Ba3Fe4Sn2Ge3Se18 (Pc); ML-hybrid DFT (HSE06); estimated band gap: 1.74 eV
MnAuSe4 (#10); ML-hybrid DFT (HSE06); estimated band gap: 0.00 eV
YAuGaSeS2 (#63); ML-hybrid DFT (HSE06); estimated band gap: 0.19 eV
Sr4SbAsO (#107); ML-hybrid DFT (HSE06); estimated band gap: 1.74 eV
Y8Hf3Te12P (C2/m); ML-hybrid DFT (HSE06); estimated band gap: 0.00 eV
La4Mg5Ge6 (#36); ML-hybrid DFT (HSE06); estimated band gap: 0.00 eV
InF3 (#15); ML-hybrid DFT (HSE06); estimated band gap: 6.23 eV
RbLiSc2O4 (#194); ML-DD-r²SCANH with spin-orbit coupling; estimated band gap: 6.66 eV
Tl4MoBr6 (#128); ML-hybrid DFT (HSE06); estimated band gap: 1.92 eV
Pb2TiO(PO4)2 (#14); ML-hybrid DFT (HSE06); estimated band gap: 4.10 eV
AlZnBe(PO4)F4 (#51); ML-hybrid DFT (HSE06); estimated band gap: 6.67 eV
Gd4Zn21Cd7Te35 (#62); ML-GW (G0W0 from r²SCAN); estimated band gap: 1.81 eV
Zr3Ag6Hg3P8S22 (I-42m); ML-HSE06+D3; estimated band gap: 2.16 eV
Y4Mg3Ru2 (P2/m); ML-hybrid DFT (HSE06); estimated band gap: 0.00 eV
Al2CTe (P41212); ML-HSEsol; estimated band gap: 1.84 eV
Na2BeSnS4 (P21); ML-hybrid DFT (HSE06); estimated band gap: 3.43 eV
InTeI (P3m1); ML-hybrid DFT (HSE06); estimated band gap: 1.71 eV
Zr8Mo15TeO64 (#8); ML-hybrid DFT (HSE06); estimated band gap: 4.37 eV
C12H10N2O4S (#2); ML-hybrid DFT (HSE06); estimated band gap: 3.04 eV
Ba9Na2LiTa3O18 (#167); ML-hybrid DFT (HSE06); estimated band gap: 4.99 eV
BeGa2GeP4 (#17); an ML model of an optimally tuned hybrid with spin-orbit coupling; estimated band gap: 1.83 eV
Mg23Sb2Se15Te8 (#1); ML-HSEsol; estimated band gap: 1.95 eV
NaAsSn2S4 (#42); ML-hybrid DFT (HSE06); estimated band gap: 0.84 eV
Cs9CdHg4Sb3Te17 (#1); ML-HSE06 with spin-orbit coupling; estimated band gap: 1.29 eV
C15H15SnO3 (#4); ML-hybrid DFT (HSE06); estimated band gap: 3.50 eV
O2PdP3 (#14); ML-hybrid DFT (HSE06); estimated band gap: 0.75 eV
Ca10ScP8 (#146); ML-DD-RSH-CAM; estimated band gap: 1.04 eV
CdIn2SnN4 (#31); ML-hybrid DFT (HSE06); estimated band gap: 0.77 eV
Ta3InCu2O11 (#33); ML-hybrid DFT (HSE06); estimated band gap: 3.65 eV
ZnCdGe2As4 (#121); ML-HSE06 with spin-orbit coupling; estimated band gap: 0.00 eV
Ce3ZrO7 (Cmcm); ML-hybrid DFT (HSE06); estimated band gap: 0.00 eV
SnSc2Te4 (R-3m); ML-HSE06+D3; estimated band gap: 0.84 eV